* Ba9Se2Br12O in P6_3mc: ML-r2SCAN+rVV10 (remark: without LO-TO splitting) top zone-centre optical mode 303 cm^-1
* V3CS2 in R-3m: ML-HSE06 predicted band-gap energy 0.0 eV
* Ca3MgCd16Te5Se15 in P2/m, Al on Mg's site: ML-HSE06 (remark: further charges may be stable) (+/0) thermodynamic transition level above the valence band edge 1.4 eV
* CaBaF5 in P4/mmm: ML-r2SCAN plasma energy ħω_p 1.2 eV
* monoclinic BiVO4(010) grown on cubic Ba2MgWO6(100): ML-r2SCAN+rVV10 (remark: this method failed a lab check) work of separation per unit area 1.5 J m⁻²
* FeCa2PO6 in P2_1/c: ML-r2SCAN+U hole effective mass 2.6 m_0
* Li3NiS8 in R-3: ML-r2SCAN+rVV10 bulk modulus K 49 GPa
* a-TeTiAlOxNy (Te:Ti:Al = 66:28:6, O:N = 65:35): an ML model of a learned potential dens. 4.6 g cm⁻³
* amorphous Ga40Ge6Si8Se46: ML-r2SCAN+D3 (remark: a learned potential made the glass) predicted gap without tail states 1.8 eV
* C16H13FO2S in P-1: ML-r2SCAN+rVV10 hole effective mass 10 m_0
* Ca3AsP in C2/c: ML-r2SCAN+rVV10 bulk modulus K 41 GPa
* RbPO2 in R-3m, point defect P_Rb: ML-r2SCAN with HSE06 band edges (remark: further charges may be stable) (+/0) thermodynamic transition level above the valence band edge 2.0 eV
* monoclinic V2O5(001) grown on tetragonal CuInSe2(101): ML-r2SCAN+rVV10 (remark: this method failed a lab check) work of separation per unit area 0.5 J m⁻²
* Ni6Ga3La7Li2 in P-1: ML-r2SCAN predicted band-gap energy 0.0 eV
* R-3m Bi2Se3(0001) on P4mm BaTiO3(210): ML-r2SCAN+rVV10 with HSE06 band edges valence band offset (film relative to the substrate) 0.7 eV
* monoclinic MgGeO3(11-1) grown on hexagonal LaSeF(0001): ML-r2SCAN+rVV10 (remark: this method failed a lab check) work of separation per unit area 1.1 J m⁻²